Estimates, from a fitted model

For each compound: ML-estimated volume per atom [Å³/atom]; ML-estimated compression modulus [gigapascals]; ML-estimated Debye temperature [K]; ML-estimated room-temperature thermal conductivity [W/(m K)]; ML-estimated enthalpy of formation ΔH_f [eV/atom]
PtSe2Cl6: 26.8 13.0 140 1.50 -0.46
ClO3SSm [Pnma]: 17.26 46.2 278 1.91 -2.45
ZnMoSeO6: 13.13 51 311 1.67 -1.56
SbH3PbC2O3: 13.71 19.3 210 1.44 -0.67
Y4I6O: 32.8 26.5 156 0.78 -1.81
La0.98Yb0.02CoIn5: 23.2 72 242 36.7 -0.34
CaBaNF: 19.41 60 299 1.41 -2.12
Sr2Ba2SbBiO: 33.0 39.4 193 0.77 -1.70
YIO: 24.0 37.8 223 3.53 -3.02
MgCo2B2: 9.85 158 627 36.0 -0.31
ZrSi3C3N2O9: 16.28 63 444 6.4 -2.06
BaSrO2: 19.02 82 341 2.45 -2.94
TiBa2Se2ClO7F: 16.89 47.0 287 1.10 -2.41
SmCaGeHO5 [P2_12_12_1, no. 19]: 12.00 104 447 2.09 -2.75
LiAgSO4: 12.25 52 307 1.15 -1.58
V2KPH4O6: 11.41 39.0 407 2.18 -1.85
La2Ca2S3O2: 21.4 71 307 1.97 -2.95
AlMn2O2: 11.09 130 518 6.3 -2.08
BeP2 [C2/m]: 15.94 84 663 31.6 -0.42
Cs6InSb3: 44.7 15.7 110 0.454 -0.58
Ag3Y2CsSe5: 26.2 43.8 200 0.61 -1.28
Gd3LaN: 26.6 58 216 8.2 -0.73
YGaNi2: 16.23 103 313 18.3 -0.54
GdPB4: 10.83 171 657 20.2 -0.77
K2NaVO4 [P21/m]: 16.23 37.1 336 1.51 -2.34
AgIn6H6ClO4: 15.44 37.7 213 1.35 -0.72
Ag2RuC6OF10: 14.48 12.3 171 0.91 -1.20
CrTbO4Br: 16.77 63 295 2.70 -2.47
Rb2Cu3Sb4O12F4: 14.32 61 331 2.69 -1.71
Ir3Si7: 14.67 198 428 17.7 -0.51
Fe3K2CsAs4BrO14: 16.15 50 319 1.80 -1.71
Mn2Sm2Ba4O9: 16.91 96 322 1.77 -3.00